Learned estimates of DFT results for possibly hypothetical materials (not simulated directly).

Calculations on Zn4TeSe3 [I4/m] with ML-r2SCAN yield an α_V/3 at room temperature of 8.4 ppm/°C.
Calculations on KGaSe2 [I-42d, no. 122] with ML-r2SCAN yield an α_V/3 at room temperature of 20.4 ppm/°C.
Calculations on ZnSi2Bi2 [P1, no. 1] with ML-r2SCAN+rVV10, quasi-harmonic to first order yield a r²SCAN orientation-averaged coefficient of linear thermal expansion at room temperature of 9.0 ppm/°C.
With ML-r2SCAN, we obtain for Te2MoRu [Cmce] an α_V/3 at room temperature of 12.3 ppm/°C.
Calculations on Ca3InC [Pm-3m, no. 221] with ML-r2SCAN, quasi-harmonic to first order yield a r²SCAN orientation-averaged coefficient of linear thermal expansion at room temperature of 13.7 ppm/°C.
Calculations on CaV2O6 [I4/mmm, no. 139] with ML-r2SCAN yield an α_V/3 at room temperature of 13.7 ppm/°C.
Calculations on Ba2Y3Hg4Ru9O21 [Pmmm] with ML-r2SCAN, quasi-harmonic to first order yield a r²SCAN orientation-averaged coefficient of linear thermal expansion at room temperature of 7.5 ppm/°C.
With ML-r2SCAN, quasi-harmonic to first order, we obtain for Ti5Si2Ru [Cmc21, no. 36] a r²SCAN orientation-averaged coefficient of linear thermal expansion at room temperature of 7.8 ppm/°C.
Calculations on AgCdHf2S4 [I-4, no. 82] with ML-r2SCAN, quasi-harmonic to first order yield a r²SCAN orientation-averaged coefficient of linear thermal expansion at room temperature of 7.8 ppm/°C.
With ML-r2SCAN, we obtain for Si2Bi2PtO9 [Cm, no. 8] an α_V/3 at room temperature of 6.2 ppm/°C.
Calculations on V5InAu2 [I4/mcm, no. 140] with ML-r2SCAN, quasi-harmonic to first order yield a r²SCAN orientation-averaged coefficient of linear thermal expansion at room temperature of 11.5 ppm/°C.
With ML-r2SCAN, quasi-harmonic to first order, we obtain for ScB6 [P-1, no. 2] a r²SCAN orientation-averaged coefficient of linear thermal expansion at room temperature of 4.9 ppm/°C.